Machine-learning estimates, not calculations

compound, functional, remark, work of separation [J/m²]
InOF (100) deposited on CaCO₃ (0001), estimated r²SCAN+rVV10, -, 1.29
Sc₂Si₂O₇ (110) deposited on Ho₂O₂Se (0001), estimated r²SCAN+rVV10, -, 1.31
Cmcm ScSi(010) on Fm-3m LiBr(100), estimated r²SCAN+rVV10, this method failed a lab check: work of separation, 0.47
Im-3m Nb(100) on P4/nmm TmOI(001), estimated r²SCAN+rVV10, this method failed a lab check: work of separation, 0.86
Im-3m Li(110) on P63/mmc SrCuAs(10-10), estimated r²SCAN+rVV10, this method failed a lab check: work of separation, 1.09
VIr₃ (111) deposited on Nb₆C₅ (111̄), estimated r²SCAN+rVV10, -, 3.89
hexagonal C (0001) deposited on Mg₄Nb₂O₉ (0001), estimated r²SCAN+rVV10, this method failed a lab check: work of separation, 0.2
Hf₃Ge (110) deposited on Mo₂GaC (0001), estimated r²SCAN+rVV10, -, 5.25
Fm-3m PtSn2(111) on R-3c Al2O3(01-12), estimated r²SCAN+rVV10, this method failed a lab check: work of separation, 0.55
ZrB₁₂ (100) deposited on SrTe (100), estimated r²SCAN+rVV10, this method failed a lab check: work of separation, 0.86
ZrMo₂ (111) deposited on Ni₃C (101̄4), estimated r²SCAN+rVV10, -, 5.04
La (001) deposited on Ti-terminated Ti₂GaC (0001), estimated r²SCAN+rVV10, "this method has passed no lab check, and failed one on pairs that react", 2.58